Calculated results with some random noise added

Compound; Space group; System; Functional; E_mig within the (0 0 1) plane [eV]
GaN; P63mc; Co migration by the interstitial mechanism, wurtzite, charge +2, unpaired electrons: 3; approximate DFT (r2SCAN); 1.7